Surrogate-model predictions

ML-r²SCAN+rVV10 gives RuO2(101) (P42/mnm) on PtTe(0001) (R-3m) a work of separation of 0.6 J/m².
ML-r²SCAN+rVV10 predicts that YbIn(110) (Pm-3m) on PrCd(111) (Pm-3m) has a work of separation of 1.8 J/m².
ML-r²SCAN+rVV10 predicts that R-3m PtCoO2(0001) on P4132 Nb3Al2C(100) has a work of separation of 6 J/m².
ML-r²SCAN+rVV10 gives P42/mnm SnO2(101) on I41/amd LuPO4(110) a work of separation of 1.2 J/m².